Predictions of a model fitted to DFT (not first-principles results):

CuCrHfS4 [P-1] by ML-r2SCAN meta-GGA -> estimated band gap 0.74 eV